Surrogate-model predictions

[surrogate r2SCAN+rVV10] Fm-3m PaN(111) on P-3m1 SrMg2N2(0001) (remark: this method failed a lab check: work of separation): work of separation = 2.17 J/m²